Estimates from a network trained on simulations for known or invented materials

1. bilayer TcTe2: ML-r2SCAN+rVV10 (remark: this method failed a lab check) separation energy per unit area 0.329 J m-2
2. TiO2 in bilayer form: ML-r2SCAN+rVV10 (remark: this method failed a lab check) separation energy per unit area 0.380 J m-2
3. HfTeS4 in bilayer form: ML-r2SCAN+rVV10 (remark: this method failed a lab check) separation energy per unit area 0.256 J m-2
4. NbNiTe5 in bilayer form: ML-r2SCAN+rVV10 (remark: this method failed a lab check) separation energy per unit area 0.351 J m-2